Surrogate-model predictions

compound, functional, remark, work of separation [J/m²]
hexagonal Zr5Si3 (10-10)/tetragonal Nb3B2 (110), ML-predicted r2SCAN+rVV10, -, 5
Cr (110) coating on SiO2 (100) (rutile structure), ML-predicted r2SCAN+rVV10, this method failed a lab check: a work of adhesion's change between two substrates, 1.1
orthorhombic Pb2OClF (010)/antiferroelectric PbZrO3 (001), ML-predicted r2SCAN+rVV10, -, 0.6
Cmcm ScGe2(021) on Pnnm RuAs2(010), ML-predicted r2SCAN+rVV10, this method failed a lab check: work of separation, 1.8
orthorhombic Sr2Sn (001)/tetragonal AgAlSe2 (110), ML-predicted r2SCAN+rVV10, -, 1
I4/mmm Ba2PbO4(112) on Cmce LaOS(110), ML-predicted r2SCAN+rVV10, -, 1.8
cubic CdTe (111)A/cubic Na2S (111), ML-predicted r2SCAN+rVV10, -, 0.6
body-centered cubic Mo (111)/tetragonal YSi2 (101), ML-predicted r2SCAN+rVV10, -, 4.3
hexagonal YSi2 (11-20)/tetragonal YPO4 (100), ML-predicted r2SCAN+rVV10, this method failed a lab check: work of separation, 0.5
FeB-type TiB (210)/hexagonal Hf2S (0001), ML-predicted r2SCAN+rVV10, -, 3.8
Fm-3m Au(110) on P63/mmc Zr2InN(0001), ML-predicted r2SCAN+rVV10, -, 3.8
cubic BaNbO3 (100)/PbFCl-type LaSF (101), ML-predicted r2SCAN+rVV10, this method failed a lab check: work of separation, 1.4
chalcopyrite-type CuPN2 (101)/orthorhombic GeS (100), ML-predicted r2SCAN+rVV10, -, 1.2
face-centered cubic Al (100)/hcp Er (10-11), ML-predicted r2SCAN+rVV10, -, 2.7
zircon-type TbAsO4 (100)/InSe (0001) (P6_3/mmc), ML-predicted r2SCAN+rVV10, -, 0.3
L12 VRh3 (100)/cubic ZrO2 (110), ML-predicted r2SCAN+rVV10, this method failed a lab check: work of separation, 2.3